Estimates, from a fitted model

In Pr2.88Eu0.12NbO7, ML-estimated band gap is 3.38 eV.
The ML-estimated bandgap of GeSe1.98S0.02 is 2.53 electronvolts (room temperature).
ML-estimated band gap of Ba2CaO8V2 at 300 K: 3.8 eV
The ML-estimated band gap associated with Ca0.1NiO6Sr1.9W is 3.20 eV.
The ML-estimated band gap associated with hexagonal Br3O6Pr3W (space group P63/m) is 3.33 eV.
Likewise, Nd0.96Sm0.04VO4 possesses an ML-estimated bandgap of 3.25 eV.
It is known that MgSi0.75Ge0.25As2 has an ML-estimated band gap of 2.05 eV.
Working with AgHgPS4 (Pna21)? Remember its ML-estimated energy gap is 2.7 eV.
The room-temperature ML-estimated fundamental band gap of Ba2AlB3H2O9 is 5.20 eV.
Furthermore, Ni2W2.4Te0.6O8 exhibits an ML-estimated band gap of 2.6 eV.
At room temperature the ML-estimated energy gap of K1.98Rb0.02GeTe4 is approximately 1.25 eV.
# room-temperature ML-estimated band gap for AgPrS4Si
value = '3.29 electron volts'